Fe5NiO8 (space group F-43m) by ML-r2SCAN meta-GGA => F_vib(100 K) 63.4 meV atom⁻¹
Mg7Mn2Ni28O40Sr2 (space group P1) by ML-r2SCAN+U => F_vib(100 K) 62.3 meV atom⁻¹